None of the values below was calculated or measured; each is a machine-learned estimate of what the named method would yield. Some random noise has been added.

[ML-r2SCAN+rVV10] The relaxed work of adhesion for the Au(111)/LaGaO₃(010) interface with 13.3 S atoms per square nanometre (remark: this method failed a lab check: a work of adhesion's change between two substrates) is 0.27 J m⁻².
If ML-HSE06 hybrid DFT is used for an extra Au atom between lattice sites attached to a single Al4V defect in Si-I, the resulting interstitial detachment energy (cost of moving the added interstitial far from the cluster, all species neutral) is 4.1 eV.
Here the association energy for neutral defects (energy released on pairing) for interstitial Ag next to interstitial Zn in zinc-blende SiGe (F-43m, an ordered alloy) is given by ML-HSE06 hybrid DFT as about 0.7 eV.
When a complex of the manganese interstitial and the silver interstitial in diamond-cubic germanium (#227) is treated with ML-HSE06 hybrid DFT, the E_bind for neutral pair from neutral constituents (positive means attraction) is about 0.6 eV.
